Estimated by a model fitted to DFT

Task: estimate the estimated r2SCAN+rVV10 result for P-6m2 WC(10-10) on Fd-3m TiW(100) [bcc (100)].
Answer: work of separation per unit area 5.3 J m-2